Estimates for ideal, clean interfaces

Pm-3m TiIr3(100) on C2/m Sb2AsS2(20-1) by ML-predicted r2SCAN+rVV10 (remark: this method failed a lab check: work of separation) => work of separation 2.67 J/m²
PdGa(100) on top of vanadium(110) by ML-predicted r2SCAN+rVV10 => work of separation 3.67 J/m²
V3Ge(100) on top of titanium(0001) by ML-predicted r2SCAN+rVV10 => work of separation 4.37 J/m²
film of iron(110) on diamond-structured carbon(001) by ML-predicted r2SCAN+rVV10 (remark: this method failed its lab check) => work of separation 3.7 J/m²
rhodium(110) on top of ruthenium diarsenide (101) by ML-predicted r2SCAN+rVV10 (remark: this method failed a lab check: work of separation) => work of separation 3.34 J/m²
Gd2BiO2(001) on top of hexagonal molybdenum disulfide (0001) by ML-predicted r2SCAN+rVV10 (remark: this method failed a lab check: work of separation) => work of separation 2.24 J/m²
palladium diarsenide (110) on top of platinum digermanide (010) by ML-predicted r2SCAN+rVV10 => work of separation 1.95 J/m²
lithium fluoride (100) on top of CaGeN2(100) by ML-predicted r2SCAN+rVV10 => work of separation 0.62 J/m²
silicon ditelluride (0001) on top of pentamolybdenum trisilicide (110) by ML-predicted r2SCAN+rVV10 => work of separation 2.69 J/m²
Pm-3n Nb3Au(111) on P-3m1 Ge2Sb2Te5(0001) by ML-predicted r2SCAN+rVV10 (remark: this method failed a lab check: work of separation) => work of separation 2.64 J/m²
Ti5Te4(110) on top of CaTi2O4(001) by ML-predicted r2SCAN+rVV10 => work of separation 0.9 J/m²
cubic niobium nitride (100) on top of RbNdS2(10-11) by ML-predicted r2SCAN+rVV10 (remark: this method failed a lab check: work of separation) => work of separation 0.47 J/m²
titanium carbide (100) on top of tantalum hemicarbide (10-10) by ML-predicted r2SCAN+rVV10 => work of separation 4.79 J/m²
Ba2Nb5O9(001) on top of tungsten diboride (10-12) by ML-predicted r2SCAN+rVV10 => work of separation 2.18 J/m²
cobalt disulfide (100) on top of cadmium(0001) by ML-predicted r2SCAN+rVV10 => work of separation 0.74 J/m²
Fm-3m Au(100) on Pm-3m Ti3AlC(111) by ML-predicted r2SCAN+rVV10 => work of separation 4.02 J/m²
Fm-3m Ir(110) on Pm-3m Pd3Sn(100) by ML-predicted r2SCAN+rVV10 => work of separation 4.11 J/m²
cobalt aluminide (110) on top of nickel antimonide (0001) by ML-predicted r2SCAN+rVV10 => work of separation 3.43 J/m²
HgIn(10-14) on top of TiTc(111) by ML-predicted r2SCAN+rVV10 => work of separation 2.72 J/m²
VNi3(101) on top of ruthenium(10-11) by ML-predicted r2SCAN+rVV10 => work of separation 5.85 J/m²
Pm-3m BaMoO3(100) on Pm-3m TaIr3(100) by ML-predicted r2SCAN+rVV10 => work of separation 3.79 J/m²
silver(110) on top of thallium bismuth sulfide (10-14) by ML-predicted r2SCAN+rVV10 (remark: this method failed a lab check: work of separation) => work of separation 1.12 J/m²
ThRh3(100) on top of barium zinc oxysulfide (001) by ML-predicted r2SCAN+rVV10 (remark: this method failed a lab check: work of separation) => work of separation 1.77 J/m²
Cu3Au(111) on MgCO3(10−14) (calcite structure) by ML-predicted r2SCAN+rVV10 (remark: this method failed a lab check: a work of adhesion's change between two substrates) => work of separation 0.49 J/m²
germanium(111) on top of magnesium iodide (0001) by ML-predicted r2SCAN+rVV10 => work of separation 0.35 J/m²
pentatungsten trisilicide (100) on top of rubidium hydride (100) by ML-predicted r2SCAN+rVV10 (remark: this method failed a lab check: work of separation) => work of separation 1.38 J/m²
R-3m KTbS2(0001) on Pnma CaH2(001) by ML-predicted r2SCAN+rVV10 => work of separation 0.22 J/m²
trivanadium silicide (100) on top of trititanium aluminide (10-10) by ML-predicted r2SCAN+rVV10 => work of separation 4.62 J/m²
copper gallium diselenide (110) on top of BaSiN2(010) by ML-predicted r2SCAN+rVV10 => work of separation 0.46 J/m²
gold(I) iodide (001) on top of barium stannate (100) by ML-predicted r2SCAN+rVV10 => work of separation 0.49 J/m²
IrGe(001) on top of titanium diboride (10-11) by ML-predicted r2SCAN+rVV10 => work of separation 3.18 J/m²
film of ruthenium(0001) on dimolybdenum boride (101) by ML-predicted r2SCAN+rVV10 (remark: this method has passed no lab check, and failed one on pairs that react) => work of separation 5.1 J/m²